Approximate values from a learned model for real and hypothetical materials (not calculations):

Within ML-r2SCAN, C3Ga3Mn4Zr2 in C2/c, #15 is found to have a bulk modulus B of 133 GPa.

amorphous Ge10P11Se79 was studied in ML-r²SCAN+rVV10 (remark: a learned potential made the glass), where its density (d) equals 4.04 g/cm3.